Predictions of a model fitted to DFT for possibly hypothetical materials (not first-principles results).

ML-r²SCAN with HSE06 band edges predicts that a film of PtSn on CdSe(0001) (remark: this method failed a lab check) has an electron Schottky barrier of 0.0 eV.